Estimates for ideal, clean interfaces

With ML-estimated r²SCAN+rVV10, we obtain for scheelite-type SrZnF4(001) covered by zinc-blende ZnTe(100) a work of separation per unit area of 0.35 J m-2.
With ML-estimated r²SCAN+rVV10, we obtain for tetragonal V5Si3(101) covered by orthorhombic W2C(010) a work of separation per unit area of 5.8 J m-2.
With ML-estimated r²SCAN+rVV10, we obtain for tetragonal CuBSe2(101) covered by rutile RuO2(110) (remark: this method failed a lab check: work of separation) a work of separation per unit area of 0.96 J m-2.
With ML-estimated r²SCAN+rVV10, we obtain for rhombohedral NaYS2(0001) covered by cubic V3Si(100) (remark: this method failed a lab check: work of separation) a work of separation per unit area of 0.87 J m-2.
With ML-estimated r²SCAN+rVV10, we obtain for I4/mmm Rb2HgO2(101) on P-3m1 SnS2(0001) a work of separation per unit area of 0.22 J m-2.
With ML-estimated r²SCAN+rVV10, we obtain for cubic TiIr3(111) covered by hexagonal Tm(0001) a work of separation per unit area of 4.36 J m-2.
Calculations on hexagonal MoN(10-11) covered by bcc Mo(110) with ML-estimated r²SCAN+rVV10 yield a work of separation per unit area of 4.27 J m-2.
Calculations on Cc Cu2GeS3(010) on F-43m LiAlGe(110) with ML-estimated r²SCAN+rVV10 yield a work of separation per unit area of 1.09 J m-2.
With ML-estimated r²SCAN+rVV10, we obtain for La(001) on top of OsO2(101) (rutile structure) (remark: this method has passed no lab check, and failed one on pairs that react) an interface separation energy of 4.02 J m-2.
With ML-estimated r²SCAN+rVV10, we obtain for tetragonal CuAu(001) covered by tetragonal Ti4O5(101) a work of separation per unit area of 3.15 J m-2.
With ML-estimated r²SCAN+rVV10, we obtain for trigonal Sm2O2Se(01-11) covered by marcasite-type CuSe2(001) (remark: this method failed a lab check: work of separation) a work of separation per unit area of 0.58 J m-2.
Calculations on Cmcm Pd3S(001) on Fm-3m LiCl(100) with ML-estimated r²SCAN+rVV10 (remark: this method failed a lab check: work of separation) yield a work of separation per unit area of 0.65 J m-2.
With ML-estimated r²SCAN+rVV10, we obtain for Ag(001) on top of PbF2(111) (fluorite structure) (remark: this method failed a lab check: a work of adhesion's change between two substrates) an interface separation energy of 0.58 J m-2.
With ML-estimated r²SCAN+rVV10, we obtain for trigonal CaZn2As2(0001) covered by α-BaCu2S2(101) a work of separation per unit area of 0.84 J m-2.
Calculations on hexagonal NbN(10-10) covered by cubic LaSn3(100) with ML-estimated r²SCAN+rVV10 yield a work of separation per unit area of 1.89 J m-2.
Calculations on hexagonal Hf5Si3(0001) covered by cubic Ir(111) with ML-estimated r²SCAN+rVV10 yield a work of separation per unit area of 4.88 J m-2.
With ML-estimated r²SCAN+rVV10, we obtain for La(111) on top of SrHfO3(001) (orthorhombic perovskite structure) (remark: this method failed a lab check: a work of adhesion's change between two substrates) an interface separation energy of 1.64 J m-2.
Calculations on fcc Ac(111) covered by orthorhombic LaRh(010) with ML-estimated r²SCAN+rVV10 yield a work of separation per unit area of 1.41 J m-2.
With ML-estimated r²SCAN+rVV10, we obtain for Pnma CaTiO3(001) on Fm-3m Mg2Si(110) a work of separation per unit area of 1.27 J m-2.
Calculations on Pm-3m NbIr3(100) on Fdd2 PtF4(010) with ML-estimated r²SCAN+rVV10 (remark: this method failed a lab check: work of separation) yield a work of separation per unit area of 4.27 J m-2.
With ML-estimated r²SCAN+rVV10, we obtain for monoclinic ScTaO4(110) covered by cubic Cu3Au(110) (remark: this method failed a lab check: work of separation) a work of separation per unit area of 1.14 J m-2.
Calculations on L12 NbIr3(110) covered by bcc Na(100) with ML-estimated r²SCAN+rVV10 yield a work of separation per unit area of 2.01 J m-2.
With ML-estimated r²SCAN+rVV10, we obtain for γ-AgI(111)B covered by fcc Pt(111) (remark: this method failed a lab check: work of separation) a work of separation per unit area of 1.14 J m-2.
Calculations on cubic KHgF3(110) covered by rhombohedral RbLaSe2(10-14) with ML-estimated r²SCAN+rVV10 yield a work of separation per unit area of 1.07 J m-2.
With ML-estimated r²SCAN+rVV10, we obtain for half-Heusler LiZnP(110) covered by tetragonal Pt3Ge(112) (remark: this method failed a lab check: work of separation) a work of separation per unit area of 1.94 J m-2.
Calculations on cubic InSb(100) covered by orthorhombic Ag3PS4(100) with ML-estimated r²SCAN+rVV10 yield a work of separation per unit area of 0.94 J m-2.
Calculations on CoAl(110) on NbB(010) (CrB structure) with ML-estimated r²SCAN+rVV10 (remark: this method has passed no lab check, and failed one on pairs that react) yield an interface separation energy of 4.23 J m-2.
With ML-estimated r²SCAN+rVV10, we obtain for body-centered tetragonal In(101) covered by orthorhombic ZrPtGe(001) a work of separation per unit area of 2.27 J m-2.
Calculations on orthorhombic RuP2(010) covered by γ′-Cu3Al(100) with ML-estimated r²SCAN+rVV10 (remark: this method failed a lab check: work of separation) yield a work of separation per unit area of 2.47 J m-2.
With ML-estimated r²SCAN+rVV10, we obtain for Pm-3m TbMg(110) on I41/a CaZnF4(001) (remark: this method failed a lab check: work of separation) a work of separation per unit area of 2.16 J m-2.
Calculations on hexagonal V2AlC(0001) covered by bcc Cr(110) with ML-estimated r²SCAN+rVV10 yield a work of separation per unit area of 4.88 J m-2.
With ML-estimated r²SCAN+rVV10, we obtain for rhombohedral MoS2(0001) covered by hexagonal NiSb(10-11) (remark: this method failed a lab check: work of separation) a work of separation per unit area of 1.01 J m-2.